Surrogate-model predictions

| compound | method | remark | result |
|---|---|---|---|
| Pm-3m Cu3Au(111) on P-6m2 WN(0001) | ML-estimated r²SCAN+rVV10 | - | work per unit area to separate the interface into two free surfaces 4.2 J m⁻² |
| I4/mcm Hf2Ge(101) on Pnnm CaCl2(100) | ML-estimated r²SCAN+rVV10 | this method failed a lab check: work of separation | work per unit area to separate the interface into two free surfaces 0.7 J m⁻² |
| CrB-structured YSi(111)–Ir(001) interface | ML-estimated r²SCAN+rVV10 | this method has passed no lab check, and failed one on pairs that react | reversible work per unit area to separate the interface into two free surfaces 4.5 J m⁻² |
| P4/nmm LaSF(001) on P63/mmc InGaO3(0001) | ML-estimated r²SCAN+rVV10 | - | work per unit area to separate the interface into two free surfaces 0.9 J m⁻² |
| P6/mmm TiB2(0001)/P4_2/mnm ZnF2(100) stack | ML-estimated r²SCAN+rVV10 | this method failed a lab check: work of separation | work per unit area to separate the interface into two free surfaces 3.5 J m⁻² |
| P6/mmm LaCu2(0001)/Pm-3m MgAg(110) stack | ML-estimated r²SCAN+rVV10 | - | work per unit area to separate the interface into two free surfaces 2.2 J m⁻² |
| I4/mcm SrS2(001) on I41/amd ZrSiO4(110) | ML-estimated r²SCAN+rVV10 | - | work per unit area to separate the interface into two free surfaces 0.9 J m⁻² |
| P4/mmm Sr2Nb5O9(001)/Cmme Pb2OClF(010) stack | ML-estimated r²SCAN+rVV10 | this method failed a lab check: work of separation | work per unit area to separate the interface into two free surfaces 0.8 J m⁻² |
| P63/mcm Ti5Si3(10-10) on P63/mmc Mg(10-11) | ML-estimated r²SCAN+rVV10 | - | work per unit area to separate the interface into two free surfaces 2.5 J m⁻² |
| P-62m Pd2Si(11-21)/C2/c SnNb2O6(100) stack | ML-estimated r²SCAN+rVV10 | this method failed a lab check: work of separation | work per unit area to separate the interface into two free surfaces 0.9 J m⁻² |
| I222 Ag2BaSnSe4(010) on Fm-3m Li3Sb(111) | ML-estimated r²SCAN+rVV10 | - | work per unit area to separate the interface into two free surfaces 0.5 J m⁻² |
| Pm-3m BaZrO3(110)/P4_2/nmc HfO2(100) stack | ML-estimated r²SCAN+rVV10 | - | work per unit area to separate the interface into two free surfaces 1.6 J m⁻² |
| Fm-3m RbBr(100)/R-3m AgInO2(01-12) stack | ML-estimated r²SCAN+rVV10 | - | work per unit area to separate the interface into two free surfaces 0.5 J m⁻² |
| Aem2 Bi2TeO5(100)/I4/mmm Sr3Ti2O7(001) stack | ML-estimated r²SCAN+rVV10 | - | work per unit area to separate the interface into two free surfaces 1 J m⁻² |
| Pnma Ba3GeO(010)/Fm-3m MgS(100) stack | ML-estimated r²SCAN+rVV10 | - | work per unit area to separate the interface into two free surfaces 0.7 J m⁻² |
| Fm-3m HgPo(100)/Pm-3m NiAl(110) stack | ML-estimated r²SCAN+rVV10 | - | work per unit area to separate the interface into two free surfaces 1.5 J m⁻² |
| Pm-3m Ti3AlN(110)/P6_222 NbGe2(10-10) stack | ML-estimated r²SCAN+rVV10 | - | work per unit area to separate the interface into two free surfaces 4.8 J m⁻² |
| Fm-3m Au(110)/P-6m2 WC(10-10) stack | ML-estimated r²SCAN+rVV10 | - | work per unit area to separate the interface into two free surfaces 2.5 J m⁻² |
| C2/m AlNbO4(110)/Cmc2_1 K2Se3(100) stack | ML-estimated r²SCAN+rVV10 | - | work per unit area to separate the interface into two free surfaces 0.8 J m⁻² |
| P6_3/mmc AuSn(10-10)/I4/mmm In(101) stack | ML-estimated r²SCAN+rVV10 | - | work per unit area to separate the interface into two free surfaces 1.1 J m⁻² |
| P4/nmm ZrSiS(001)/R3m GeTe(11-20) stack | ML-estimated r²SCAN+rVV10 | this method failed a lab check: work of separation | work per unit area to separate the interface into two free surfaces 0.4 J m⁻² |
| Im-3m K(110)/R3m GeTe(11-20) stack | ML-estimated r²SCAN+rVV10 | this method failed a lab check: work of separation | work per unit area to separate the interface into two free surfaces 1 J m⁻² |
| Fm-3m Pt(110)/Pnma YF3(010) stack | ML-estimated r²SCAN+rVV10 | this method failed a lab check: work of separation | work per unit area to separate the interface into two free surfaces 0.5 J m⁻² |
| Cmcm TiSi2(010) on R-3m MgCN2(01-12) | ML-estimated r²SCAN+rVV10 | this method failed a lab check: work of separation | work per unit area to separate the interface into two free surfaces 1 J m⁻² |
| I4/mcm TiSb2(101)/I-4 Ni3P(100) stack | ML-estimated r²SCAN+rVV10 | - | work per unit area to separate the interface into two free surfaces 2.5 J m⁻² |
| Fd-3m Ca2Nb2O7(110)/P2_1/m PbTi3O7(100) stack | ML-estimated r²SCAN+rVV10 | - | work per unit area to separate the interface into two free surfaces 1.1 J m⁻² |
| P4/mmm NbIr(100) on P63/mmc ScTe(10-10) | ML-estimated r²SCAN+rVV10 | - | work per unit area to separate the interface into two free surfaces 2 J m⁻² |
| I4/mcm Hf2Ge(211)/R-3m Cs2O(0001) stack | ML-estimated r²SCAN+rVV10 | this method failed a lab check: work of separation | work per unit area to separate the interface into two free surfaces 0.5 J m⁻² |
| C2/m Pt3Si(10-1) on P63mc MoN(10-11) | ML-estimated r²SCAN+rVV10 | - | work per unit area to separate the interface into two free surfaces 3.4 J m⁻² |
| P21/c Co2Al9(001) on I4/mmm TiAl3(001) | ML-estimated r²SCAN+rVV10 | - | work per unit area to separate the interface into two free surfaces 4.1 J m⁻² |
| orthorhombic perovskite-structured YAlO3(001)–Cd(0001) interface | ML-estimated r²SCAN+rVV10 | this method failed a lab check: a work of adhesion's change between two substrates | reversible work per unit area to separate the interface into two free surfaces 0.6 J m⁻² |
| I4_1md NbP(101)/Pm-3m ThRh3(110) stack | ML-estimated r²SCAN+rVV10 | - | work per unit area to separate the interface into two free surfaces 4.5 J m⁻² |